Machine-learning estimates for materials that may not exist:

## LaTaNbRu3 (114) [P4/mmm]
an ML model of the study of adsorption in HSE06+D4 (starting from r²SCAN's structures) results
adsorption energy of H by HSE06+D4: -1.1 eV